an ML model of a dielectric-dependent hybrid+SOC gives Sr0.5Pb0.5TiO3/Sr0.5Pb0.5Zr0.75Ti0.25O3 on KTa0.5Sb0.5O3(001) (remark: this method failed a lab check) a hole barrier from the first layer into the second of 0.03 eV.
an ML model of a dielectric-dependent hybrid+SOC predicts that the junction between β-Al1.5In0.5O3 and β-Al0.75Ga1.25O3 on a (010) β-Sc2O3 substrate (remark: this method failed a lab check) has a hole barrier from the first layer into the second of -0.27 eV.
an ML model of a dielectric-dependent hybrid+SOC gives the junction between Ba0.5Pb0.5SnO3 and BaZr0.25Ti0.75O3 on a (001) SrTiO3 substrate (remark: this method failed a lab check) a hole barrier from the first layer into the second of 0.22 eV.
an ML model of a dielectric-dependent hybrid+SOC predicts that the junction between β-Al1.5Ga0.5O3 and β-Al0.75In0.25GaO3 on a (001) β-In0.25Ga1.75O3 substrate (remark: this method failed a lab check) has a hole barrier from the first layer into the second of -0.22 eV.
an ML model of a dielectric-dependent hybrid+SOC predicts that the junction between K0.5Ag0.5NbO3 and KTa0.5Nb0.5O3 on a (001) SrTiO3 substrate (remark: this method failed a lab check) has a hole barrier from the first layer into the second of 0.62 eV.
an ML model of a dielectric-dependent hybrid+SOC gives the junction between NaTaO3 and KNbO3 on a (001) Sr0.5Ca0.5GeO3 substrate (remark: this method failed a lab check) a hole barrier from the first layer into the second of -0.32 eV.
an ML model of a dielectric-dependent hybrid+SOC gives the junction between KSbO3 and Ca0.5Pb0.5TiO3 on a (001) LaAl0.25Sc0.75O3 substrate (remark: this method failed a lab check) a hole barrier from the first layer into the second of -1.54 eV.
an ML model of a dielectric-dependent hybrid+SOC predicts that PbHf0.5Ge0.5O3/KTa0.75Nb0.25O3 on K0.5Ag0.5Nb0.75Sb0.25O3(001) (remark: this method failed a lab check) has a hole barrier from the first layer into the second of 0.84 eV.
an ML model of a dielectric-dependent hybrid+SOC gives the junction between Ba0.5Ca0.5HfO3 and SrHfO3 on a (001) Sr0.5Pb0.5SnO3 substrate (remark: this method failed a lab check) a hole barrier from the first layer into the second of 0.00 eV.
an ML model of a dielectric-dependent hybrid+SOC gives the junction between K0.5Na0.5TaO3 and SrSnO3 on a (001) PbTiO3 substrate (remark: this method failed a lab check) a hole barrier from the first layer into the second of 0.45 eV.
an ML model of a dielectric-dependent hybrid+SOC predicts that the junction between PbSnO3 and YLuO3 on a (001) Ba0.5Sr0.5TiO3 substrate (remark: this method failed a lab check) has a hole barrier from the first layer into the second of 0.05 eV.
an ML model of a dielectric-dependent hybrid+SOC gives the junction between LaYO3 and BiScO3 on a (001) BiAl0.5Y0.5O3 substrate (remark: this method failed a lab check) a hole barrier from the first layer into the second of -0.88 eV.
an ML model of a dielectric-dependent hybrid+SOC predicts that β-Al0.75Ga1.25O3/β-Al0.75In0.5Ga0.75O3 on β-Ga2O3(001) (remark: this method failed a lab check) has a hole barrier from the first layer into the second of -0.18 eV.
an ML model of a dielectric-dependent hybrid+SOC gives the junction between β-Al0.5In0.25Ga1.25O3 and β-Al0.75In0.25GaO3 on a (−201) β-In0.5Ga1.5O3 substrate (remark: this method failed a lab check) a hole barrier from the first layer into the second of 0.11 eV.
an ML model of a dielectric-dependent hybrid+SOC predicts that the junction between NaNbO3 and CaSnO3 on a (001) SrSnO3 substrate (remark: this method failed a lab check) has a hole barrier from the first layer into the second of 0.85 eV.
an ML model of a dielectric-dependent hybrid+SOC predicts that the junction between Sr0.5Pb0.5TiO3 and SrTiO3 on a (001) YLuO3 substrate (remark: this method failed a lab check) has a hole barrier from the first layer into the second of 0.57 eV.
an ML model of a dielectric-dependent hybrid+SOC gives the junction between AgNbO3 and Sr0.5Pb0.5HfO3 on a (001) Ba0.5Sr0.5HfO3 substrate (remark: this method failed a lab check) a hole barrier from the first layer into the second of 0.02 eV.
an ML model of a dielectric-dependent hybrid+SOC predicts that the junction between β-Al1.5In0.5O3 and β-Al0.75Ga1.25O3 on a (010) β-Al0.25In0.25Ga1.5O3 substrate (remark: this method failed a lab check) has a hole barrier from the first layer into the second of -0.29 eV.
an ML model of a dielectric-dependent hybrid+SOC gives β-Al0.25In0.25Ga1.5O3/β-Al0.75In0.5Ga0.75O3 on β-Al2Se3(010) (remark: this method failed a lab check) a hole barrier from the first layer into the second of -0.06 eV.
an ML model of a dielectric-dependent hybrid+SOC predicts that the junction between PbSnO3 and La0.5Bi0.5ScO3 on a (001) BaTiO3 substrate (remark: this method failed a lab check) has a hole barrier from the first layer into the second of -0.26 eV.
an ML model of a dielectric-dependent hybrid+SOC predicts that the junction between SrTi0.25Ge0.75O3 and Ba0.5Pb0.5Hf0.75Sn0.25O3 on a (001) KTa0.75Nb0.25O3 substrate (remark: this method failed a lab check) has a hole barrier from the first layer into the second of -0.27 eV.
an ML model of a dielectric-dependent hybrid+SOC gives the junction between La0.5Bi0.5ScO3 and La0.5Y0.5LuO3 on a (001) K0.5Ag0.5NbO3 substrate (remark: this method failed a lab check) a hole barrier from the first layer into the second of 0.29 eV.
an ML model of a dielectric-dependent hybrid+SOC predicts that the junction between Sr0.5Pb0.5Hf0.25Ti0.75O3 and KNbO3 on a (001) SrTiO3 substrate (remark: this method failed a lab check) has a hole barrier from the first layer into the second of 1.07 eV.
an ML model of a dielectric-dependent hybrid+SOC gives the junction between PbHf0.25Ti0.75O3 and NaNbO3 on a (001) BaHf0.25Ti0.75O3 substrate (remark: this method failed a lab check) a hole barrier from the first layer into the second of 0.77 eV.